A fitted model's guesses (not first-principles results)

With ML-r2SCAN, we obtain for Pu3Hf3Sc2N9 in C2/m a minimum Drude plasma frequency over polarization directions of 0.71 eV.
With ML-r2SCAN, we obtain for ErRh₃Al₂ intermetallic in P6/mmm a minimum Drude plasma frequency over polarization directions of 3.24 eV.